trigonal Li2CrO2F (P-3m1) by ML-r²SCAN+U => electron effective mass 5 mₑ
MgScRhO4 (Imma) by ML-r²SCAN => electron effective mass 0.8 mₑ
monoclinic hafnium diphosphate (P2_1/c) by ML-r²SCAN+U => electron effective mass 1.6 mₑ
tetragonal Ga2TeS2 (I4_1md) by ML-r²SCAN+rVV10 => electron effective mass 0.5 mₑ
KGaHf2O6 (C2/c) by ML-r²SCAN => electron effective mass 0.6 mₑ
monoclinic ordered K0.5Na0.5ScBr4 (P2/m) by ML-r²SCAN+rVV10 => electron effective mass 6 mₑ
triclinic ordered Cs10.5Li0.5ZrAl8Pb4 (P-1) by ML-r²SCAN+rVV10 => electron effective mass 1.6 mₑ
triclinic NbS2Br2 (P-1) by ML-r²SCAN+rVV10 => electron effective mass 1.7 mₑ
tetragonal Na2BaSnTe4 (I-42m) by ML-r²SCAN+rVV10 => electron effective mass 0.4 mₑ
triclinic potassium cobalt formate (P-1) by ML-r²SCAN => electron effective mass 17 mₑ
Mg3Si2As4 (C2/c) by ML-r²SCAN => electron effective mass 0.3 mₑ
Mn3SiSe5 (P-1) by ML-r²SCAN+rVV10, without spin-orbit coupling, over all directions => electron effective mass 1.4 mₑ
monoclinic CaTcCl6 (C2/m) by ML-r²SCAN+rVV10 => electron effective mass 6 mₑ
trigonal Bi4GeS7 (P-3m1) by ML-r²SCAN, over all directions => electron effective mass 0.3 mₑ
K4Y3SbSe8 (P-1) by ML-r²SCAN+rVV10 => electron effective mass 0.9 mₑ
orthorhombic CsRb2RhO3 (Cmcm) by ML-r²SCAN => electron effective mass 8 mₑ
triclinic Cu2MgO3 (P-1) by ML-r²SCAN+U => electron effective mass 4 mₑ
CsHgH3 (C2/c) by ML-r²SCAN+rVV10 => electron effective mass 0.6 mₑ
C8H24F6Si2Pu (Fm-3m) by ML-r²SCAN+rVV10 => electron effective mass 27 mₑ
Sr7PbCu16O24 (Pmmm) by ML-r²SCAN+U => electron effective mass 1.5 mₑ
orthorhombic mercury gallium telluride (P2_12_12_1) by ML-r²SCAN+rVV10 => electron effective mass 0.20 mₑ
monoclinic K3Ba2NpSe6 (C2/m) by ML-r²SCAN+rVV10 => electron effective mass 5 mₑ
monoclinic KTlGe2Cl6 (C2/c) by ML-r²SCAN+rVV10 => electron effective mass 1.1 mₑ
orthorhombic KCaBrCl2 (Cmcm) by ML-r²SCAN+rVV10 => electron effective mass 0.7 mₑ
triclinic CuInSn2SiN4 (P-1) by ML-r²SCAN+rVV10 => electron effective mass 0.5 mₑ
Li4ZnN2 (R-3m) by ML-r²SCAN => electron effective mass 0.5 mₑ
triclinic K6O(AsO4)I (P-1) by ML-r²SCAN => electron effective mass 0.5 mₑ
monoclinic iridium diarsenide (P2/c) by ML-r²SCAN => electron effective mass 0.8 mₑ
SnWO4 (Pbcn) by ML-r²SCAN+U => electron effective mass 2.5 mₑ
orthorhombic Ag47SbS24 (Amm2) by ML-r²SCAN => electron effective mass 0.4 mₑ
triclinic IrV3O9 (P-1) by ML-r²SCAN => electron effective mass 2.1 mₑ
CaAl3(NO2)F12 (C2/m) by ML-r²SCAN+rVV10 => electron effective mass 22 mₑ